Output of a DFT surrogate for known or invented materials (not first-principles results).

Task: estimate the ML-r²SCAN+U result for AgMgCoF6 [#15] (remark: without LO-TO splitting).
Answer: top zone-centre optical mode 528 cm⁻¹

Q: What does ML-r2SCAN give for Ba6SnO8 [#225] (remark: without LO-TO splitting)?
A: The top zone-centre optical mode is 495 cm⁻¹.

Task: estimate the ML-r2SCAN result for Sr12SiSn12O35 [#165] (remark: without LO-TO splitting).
Answer: top zone-centre optical mode 756 cm⁻¹

Q: What does ML-r²SCANh give for Rb6La9In5Si6S36 [Amm2] (remark: without LO-TO splitting)?
A: The top zone-centre optical mode is 579 cm⁻¹.

Q: What does ML-r²SCAN+rVV10 give for Zn4InGaGe2Se7 [P-1] (remark: without LO-TO splitting)?
A: The top zone-centre optical mode is 261 cm⁻¹.

Task: estimate the ML-r2SCAN result for Ba4HfMgAl6O16 [Iba2] (remark: without LO-TO splitting).
Answer: top zone-centre optical mode 913 cm⁻¹

Task: estimate the ML-r2SCAN result for Mg2ZnSe2Te [#36] (remark: without LO-TO splitting).
Answer: top zone-centre optical mode 291 cm⁻¹

Q: What does ML-r²SCAN+rVV10 give for calcium monoselenide (CaSe) [#221] (remark: without LO-TO splitting)?
A: The top zone-centre optical mode is 126 cm⁻¹.

Q: What does ML-r²SCAN+U+rVV10 give for Cs3ZnBr5 [#140] (remark: without LO-TO splitting)?
A: The top zone-centre optical mode is 225 cm⁻¹.

Q: What does ML-r2SCAN give for HfSnSi2O7 [#5] (remark: without LO-TO splitting)?
A: The top zone-centre optical mode is 1033 cm⁻¹.

Task: estimate the ML-r²SCAN+rVV10 result for KS3 [#5] (remark: without LO-TO splitting).
Answer: top zone-centre optical mode 501 cm⁻¹

Task: estimate the ML-r2SCAN result for ZnAlON [#129] (remark: without LO-TO splitting).
Answer: top zone-centre optical mode 796 cm⁻¹

Q: What does ML-r²SCAN+rVV10 give for AsSe2 [#14] (remark: without LO-TO splitting)?
A: The top zone-centre optical mode is 291 cm⁻¹.

Q: What does ML-r²SCAN+U give for NiRhBO5 [#6] (remark: without LO-TO splitting)?
A: The top zone-centre optical mode is 1060 cm⁻¹.

Q: What does ML-r²SCAN+U give for TiRuO4 [P6122] (remark: without LO-TO splitting)?
A: The top zone-centre optical mode is 752 cm⁻¹.

Q: What does ML-PBEsol+U give for As2Te2O9 [Cc] (remark: without LO-TO splitting)?
A: The top zone-centre optical mode is 890 cm⁻¹.

Task: estimate the ML-r2SCAN result for Sr4Ta2O9 [#176] (remark: without LO-TO splitting).
Answer: top zone-centre optical mode 821 cm⁻¹

Task: estimate the ML-r²SCAN+U result for CaZn3(BO3)4 [#5] (remark: without LO-TO splitting).
Answer: top zone-centre optical mode 1450 cm⁻¹

Q: What does ML-r²SCAN+U give for CuMgV4O12 [#2] (remark: without LO-TO splitting)?
A: The top zone-centre optical mode is 1011 cm⁻¹.

Q: What does ML-r2SCAN give for InSnNbO6 [#6] (remark: without LO-TO splitting)?
A: The top zone-centre optical mode is 797 cm⁻¹.

Task: estimate the ML-r2SCAN result for BaRaAl2F10 [Cm] (remark: without LO-TO splitting).
Answer: top zone-centre optical mode 667 cm⁻¹

Task: estimate the ML-r²SCAN+U result for TiV5O8 [#8] (remark: without LO-TO splitting).
Answer: top zone-centre optical mode 630 cm⁻¹

Q: What does ML-r2SCAN give for K3ReO5 [#63] (remark: without LO-TO splitting)?
A: The top zone-centre optical mode is 904 cm⁻¹.

Q: What does ML-r²SCAN+rVV10 give for CuHgZnAlTe4 [I-4] (remark: without LO-TO splitting)?
A: The top zone-centre optical mode is 310 cm⁻¹.